Properties predicted by machine learning

When interstitial H in Mg17SiSn17HgP36 (I-4) is calculated with ML-r²SCAN+rVV10 with HSE06 band edges (remark: further charges may be stable), the (1+/0) donor level below the conduction band is 0.45 eV.